Estimated by a model fitted to DFT

We ran ML-r2SCAN+rVV10 on tetragonal WSi2 (001)/cubic VFeSb (100) (remark: this method failed a lab check: work of separation) and found that its work of separation per unit area is 3.2 J/m2.

When P63/mmc Ti3AlC2(0001) on P-3m1 Mg3Sb2(0001) is calculated with ML-r2SCAN+rVV10 (remark: this method failed a lab check: work of separation), the work of separation per unit area is 2.21 J/m2.

When trigonal IrGe4 (0001)/trigonal SrZn2P2 (0001) is calculated with ML-r2SCAN+rVV10 (remark: this method failed a lab check: work of separation), the work of separation per unit area is 1.22 J/m2.

We ran ML-r2SCAN+rVV10 on tetragonal HfH2 (101)/hexagonal Er (0001) and found that its work of separation per unit area is 2.31 J/m2.

When Pm-3m MgAu(110) on C2/m Pt3Si(11-1) is calculated with ML-r2SCAN+rVV10, the work of separation per unit area is 2.68 J/m2.

We ran ML-r2SCAN+rVV10 on hexagonal Ru (10-11)/monoclinic Co2Al9 (011) and found that its work of separation per unit area is 4.65 J/m2.

We ran ML-r2SCAN+rVV10 on Pm-3m TmAu(100) on I41/amd Mo2N(101) and found that its work of separation per unit area is 3.61 J/m2.

When Pm-3m TiRu(111) on Pnnm PtGe2(010) is calculated with ML-r2SCAN+rVV10, the work of separation per unit area is 3.52 J/m2.

When hexagonal Hf3Al3C5 (0001)/cubic YZn (111) is calculated with ML-r2SCAN+rVV10, the work of separation per unit area is 2.84 J/m2.

When cubic PbS (100)/orthorhombic CaCl2 (100) is calculated with ML-r2SCAN+rVV10, the work of separation per unit area is 0.39 J/m2.

We ran ML-r2SCAN+rVV10 on cubic LaRu2 (100)/TaN (10-10) (P-6m2) and found that its work of separation per unit area is 2.59 J/m2.

We ran ML-r2SCAN+rVV10 on hexagonal Hf (10-10)/tetragonal TiSb2 (110) and found that its work of separation per unit area is 3.14 J/m2.